ML-r2SCAN+rVV10 predicts that S2O3F6 (P-1) has an effective mass of holes of 18.7 m₀. ML-r2SCAN+rVV10 predicts that Sr2CaP2 (Ibam) has an effective mass of holes of 0.63 m₀. ML-r2SCAN+U predicts that triclinic CaLaMnSnN6 (P1, no. 1) has an effective mass of holes of 2.71 m₀. ML-r2SCAN+rVV10 predicts that Sb3As3Se4S8 (C2/m) has an effective mass of holes of 0.92 m₀. ML-r²SCAN predicts that monoclinic Li2SiOSe2 (C2, no. 5) has an effective mass of holes of 1.29 m₀. ML-r²SCAN predicts that rhombohedral Sr3Gd4O9 (R3, no. 146) has an effective mass of holes of 5.4 m₀. ML-r²SCAN gives cubic Tm2SiGeO7 (Fd-3m, no. 227) an effective mass of holes of 2.11 m₀. ML-r2SCAN, averaged at 300 K, over all directions gives monoclinic MgGa2TiO6 (P2/c, no. 13) an average hole effective mass of 3.4 m₀. ML-r²SCAN gives CsSnBi (C2221) an effective mass of holes of 1.02 m₀. ML-r2SCAN+rVV10 predicts that triclinic ZnNbF6 (P-1, no. 2) has an effective mass of holes of 16.4 m₀. ML-r2SCAN+rVV10 gives triclinic V6Si4O13F2 (P-1, no. 2) an effective mass of holes of 21.0 m₀. ML-r2SCAN+rVV10 gives monoclinic C2H5AgS (P21/c, no. 14) an effective mass of holes of 1.99 m₀. ML-r2SCAN+rVV10 gives NaBa2GaSe4 (C2/c) an effective mass of holes of 1.10 m₀. ML-r2SCAN+rVV10 gives orthorhombic C7H8FBrSZn (P212121, no. 19) an effective mass of holes of 5.6 m₀. ML-r²SCAN gives orthorhombic Sm2SiO4Se (Pbcm, no. 57) an effective mass of holes of 1.00 m₀. ML-r2SCAN+rVV10 gives trigonal RbNaPbBr6 (P3m1, no. 156) an effective mass of holes of 6.4 m₀. ML-r2SCAN+rVV10 gives orthorhombic NbHSeS (Imma, no. 74) an effective mass of holes of 0.84 m₀. ML-r²SCAN predicts that monoclinic Cs2Zr2NbTlO5F6 (C2, no. 5) has an effective mass of holes of 2.41 m₀. ML-r²SCAN gives AuAsOSe (P21) an effective mass of holes of 1.34 m₀. ML-r2SCAN+rVV10 gives monoclinic C6H5HgN5S2 (C2/c, no. 15) an effective mass of holes of 4.4 m₀. ML-r2SCAN+U gives monoclinic MgVP2O7 (C2, no. 5) an effective mass of holes of 35 m₀. ML-r2SCAN+rVV10 gives orthorhombic Sr4SeH6 (Imm2, no. 44) an effective mass of holes of 1.32 m₀. ML-r2SCAN+rVV10 gives monoclinic RbTaSI4 (C2, no. 5) an effective mass of holes of 1.26 m₀. ML-r2SCAN+rVV10 predicts that monoclinic YSb2S4Br (C2/m, no. 12) has an effective mass of holes of 0.94 m₀. ML-r2SCAN+rVV10 gives Rb2NbI5Cl (I4mm) an effective mass of holes of 7.0 m₀. ML-HSE06 with spin-orbit coupling where it matters, averaged at 300 K, over all directions predicts that triclinic InHgBiSe4 (P-1, no. 2) (carriers: holes) has an average hole effective mass (HSE06) of 0.72 m₀. ML-r2SCAN+rVV10 gives Mg3NiSb8F48 (P-1) an effective mass of holes of 38 m₀. ML-r2SCAN+U gives tetragonal ZnCoF5 (I4/mmm, no. 139) an effective mass of holes of 3.18 m₀. ML-r2SCAN+U gives tetragonal Cu30HgNiO32 (P4/mmm, no. 123) an effective mass of holes of 2.10 m₀. ML-r2SCAN+rVV10 predicts that orthorhombic AgAsSe3 (Pbca, no. 61) has an effective mass of holes of 1.34 m₀. ML-r2SCAN+rVV10 predicts that rhombohedral LaHICl (R3m, no. 160) has an effective mass of holes of 2.02 m₀. ML-r2SCAN+rVV10 predicts that KSrSe3 (P-1) has an effective mass of holes of 1.66 m₀.